Predictions of a model fitted to DFT for possibly hypothetical materials.

Y₆WO₁₂ [R3̄] by ML-r²SCAN => strongest infrared line's intensity 4882 km/mol
Bi₂O₂Se (112) [I4/mmm] with a Pd (111) [Fm3̄m] overlayer by ML-r²SCAN+rVV10 with HSE06 band edges (remark: this method failed a lab check) => hole barrier 1.13 eV
BiTiSbO₆ [P1] by ML-r²SCAN + SOC => valence spin splitting 1.48 meV
Y₂Zn₅Cu₄P₅ [Immm] by ML-r²SCAN => interband ε2 (5 eV) 9.8
ZrNAt [P4/nmm] by ML-r²SCAN+rVV10 => electron density of states mass 1.66 m_e
Mg₉In₁₄GeS₃₂ [P1], S_Ge center, in the growth that favours it most by ML-r²SCAN+rVV10 with HSE06 band edges (remark: further charges may be stable) => formation energy with Fermi level at valence band top (charge 0) 2.24 eV
Ti₁₀MnSb₅ [I422] by ML-r²SCAN => density 6.59 g/cm³
C₄H₁₀S [P1̄] by ML-r²SCAN+rVV10 => cohesive energy with spin-orbit coupling 3.93 eV/atom